Learned estimates of DFT results for known or invented materials (not first-principles results).

[ML-r2SCAN shifted to the HSE06 gap] Bi4MnTe7 (C2/m): direct absorption coefficient at 589 nm = 71.3 per μm
[ML-r2SCAN+rVV10 shifted to the HSE06 gap] C21H15Sn2PdO (P21, #4): direct absorption coefficient at 589 nm = 0.1 per μm
[ML-r2SCAN+U shifted to the HSE06 gap] Cu(BF4)2 (C2/c, #15): direct absorption coefficient at 589 nm = 0.0 per μm
[ML-r2SCAN+U shifted to the HSE06 gap] Fe2Mn(Ta2O7)2 (P21/c): direct absorption coefficient at 589 nm = 0.0 per μm
[ML-r2SCAN+rVV10 shifted to the HSE06 gap] Na2Ti2P2S11 (Pnma): direct absorption coefficient at 589 nm = 0.2 per μm
[ML-r2SCAN+rVV10 shifted to the HSE06 gap] Rb3Cs2InCl6 (C2/m, #12): direct absorption coefficient at 589 nm = 0.0 per μm
[ML-r2SCAN+rVV10 shifted to the HSE06 gap] ScAl3(BO3)4 (R32, #155): direct absorption coefficient at 589 nm = 0.0 per μm
[ML-r2SCAN shifted to the HSE06 gap] Ca2YSbO6 (Pc, #7): direct absorption coefficient at 589 nm = 0.0 per μm